Machine-learning estimates, not calculations

Task: estimate the estimated hybrid DFT (HSE06) result for a pair made of a Be atom occupying an Al lattice site and a Fe atom occupying an Al lattice site in wurtzite aluminum nitride.
Answer: complex binding energy (energy released on pairing) for (Be_Al-Fe_Al)^{+} from Be_Al^{0} + Fe_Al^{+} 0.14 eV

Q: What does ML-hybrid DFT (HSE06) give for a pair made of a Li atom occupying a Si lattice site and a S atom occupying an O lattice site in alpha-quartz silica (P3_221) (remark: shallow levels aren't counted)?
A: The E(0/+) - E_VBM is 2.75 eV.

Task: estimate the ML-estimated hybrid DFT (HSE06) result for a pair made of a Nb atom occupying a Hf lattice site and a Te atom occupying an O lattice site in monoclinic hafnium oxide (P2_1/c) (remark: shallow levels aren't counted).
Answer: E(+/3+) - E_VBM 1.73 eV

Q: What does ML-estimated hybrid DFT (HSE06) give for Ga on C's site next to Zn on C's site in 4H-SiC (P63mc) (remark: shallow levels aren't counted)?
A: The E_CBM - E(2−/−) is 1.15 eV.

Task: estimate the ML-hybrid DFT (HSE06) result for migration of the Mn interstitial in tetragonal zirconia (P4_2/nmc) (charge state +1).
Answer: migration barrier 1.99 eV

Task: estimate the ML-predicted DFT (r2SCAN) result for diffusion of N-site O via N vacancies in wurtzite gallium nitride (P6_3mc) (charge state +4).
Answer: migration barrier 2.43 eV